| crystal | space group | case | theory | remark | result |
|---|---|---|---|---|---|
| monoclinic rubidium titanium chloride (RbTi2Cl7) | P2/c | - | ML-r2SCAN+U+rVV10 | - | elastic constant (C13) 11 GPa |
| tetragonal silver indium sulfide (AgInS2) | I-42d | Cl-for-S substitution (ClS) | ML-HSE06 | further charges may be stable | transition level below conduction band (+1/0) 0.00 eV |
| monoclinic NiSnSi2O7 | C2 | - | ML-r2SCAN+U | - | highest longitudinal phonon frequency at gamma 1143 cm-1 |
| Rb2TeI6 | P4/mnc | - | ML-r2SCAN+rVV10 | - | electron mass (in the ab plane) 0.53 m_e |